Estimates only: a machine-learned model predicted what each named method would give, and no value below is a calculation or measurement. Some random noise has been added.

For the impurity-modified work of separation for Ta(110) on anti-rutile-type Ti2N(111) with 7.8 atoms of Si per square nanometre trapped beneath the film (remark: this method has passed no lab check, and failed one on pairs that react), the ML-estimated r2SCAN+rVV10 value is 2.78 J/m2.
Note that the ML-estimated r2SCAN relaxed separation work (lower of the values for leaving the impurity on the film or on the substrate) for B-ended TiB2(0001) (aluminium diboride structure) covered first with 10.5 Mn atoms per square nanometre and then with La(001) (remark: not checked against measurements) is 3.47 J/m2.
Evaluating the relaxed separation work for Ta2C(01-11) (anti-CdI2 structure) covered first with 10.8 atoms/nm² of Cr and then with Sr(111) (remark: not checked against measurements) with ML-estimated r2SCAN gives 2.1 J/m².
The value we adopt for the ML-estimated r2SCAN+rVV10 impurity-modified work of separation of the Bi(0001)/Sc2O3(110) (bixbyite structure) junction incorporating 2.9 N atoms per square nanometre (remark: this method failed a lab check: a work of adhesion's change between two substrates) is about 0.23 J/m².
The work of separation (relaxed separated slabs minus the joined interface, per unit area, with the impurity on its preferred side) that ML-estimated r2SCAN+rVV10 assigns to an overlayer of Os(0001) on β-gallia-type Ga2O3(100) with 8.5 atoms of Cr per square nanometre at the buried interface (remark: this method failed a lab check: a work of adhesion's change between two substrates) is 2.60 J/m².
Next is the Ag(111)/HfO2(001) (baddeleyite structure) stack with F at a coverage of 1/2 ML between the layers (remark: this method failed a lab check: a work of adhesion's change between two substrates), where ML-estimated r2SCAN+rVV10 puts the relaxed separation work at 1.7 J/m².
Result for a film of V(110) on LaInO3(100) (orthorhombic perovskite structure) with O at a coverage of 1/4 ML at the interface (remark: not checked against measurements), ML-estimated r2SCAN level, interfacial work of separation (both surfaces relaxed, impurity retained by the one that binds it more strongly): about 2.5 J/m².
